Estimates, from a fitted model

# ML-estimated lattice parameter a [angstroms]; ML-estimated bulk modulus B [gigapascals]
cubic Ta0.88W0.12C (Fm-3m, cubic) is 4.800 353
hexagonal YGeO3 (P63cm, hexagonal) is 7.27 144
tetragonal NiRh12 (I4/mmm, tetragonal) is 6.309 256
tetragonal La0.4Nd0.6Zn0.6Sb2 (P4/nmm, tetragonal) is 5.120 65
hexagonal YMn0.92Ti0.08O3 (P63cm, hexagonal) is 6.71 162
cubic AlSnRu2 (Fm-3m, cubic) is 6.38 208
rhombohedral Li0.95Na0.05NbY0.0076O3 (R3c, rhombohedral) is 5.379 121
tetragonal Y2NiIn4As2 (I4/mmm, tetragonal) is 5.073 71
Er2Ga (P63/mmc) is 5.647 65
LiYGe (P-62m) is 6.65 65
trigonal Ba4Sb2O9 (P-3c1, trigonal) is 6.259 83
rhombohedral Mn2.8Fe0.2TeO6 (R-3, rhombohedral) is 9.13 136
trigonal SrInCo4O7 (P31c, trigonal) is 6.51 123
rhombohedral Nb0.2Ta3.8C2.68 (R-3m, rhombohedral) is 3.198 293
cubic K2NaGdCl6 (Fm-3m, cubic) is 9.87 21.9
hexagonal ErRe6Ge6 (P6/mmm, hexagonal) is 5.768 205
tetragonal Co(BMo)2 (P4/mbm, tetragonal) is 5.662 312
tetragonal Lu2Be2GeO7 (P-421m, tetragonal) is 6.99 181
NaFe2NiF7 (Fd-3m) is 8.68 83
tetragonal SrSi3Pt0.15Au0.85 (I4mm, tetragonal) is 4.446 95
LaGa3(BO3)4 (R32) is 9.14 168
Rh0.58Pd0.42 (Fm-3m) is 4.400 231
hexagonal Al3InFeS7 (P63, hexagonal) is 8.38 47.8
Fe3SiRu (P213) is 6.87 200
tetragonal NaZnCoF6 (P42/mnm, tetragonal) is 5.481 58
hexagonal HoTc2 (P63/mmc, hexagonal) is 6.047 172
hexagonal Nd3MgBi5 (P63/mcm, hexagonal) is 9.45 61
hexagonal KBaAs (P-62m, hexagonal) is 8.42 27.1
TmLa2Si2 (I4/mmm) is 6.92 65
Nd2Pt1.39Mg1.61 (P4/mbm) is 8.86 68
tetragonal KCs2AsO4 (I-42m, tetragonal) is 7.64 33.4
cubic RbScZn2F6 (Fm-3m, cubic) is 8.46 59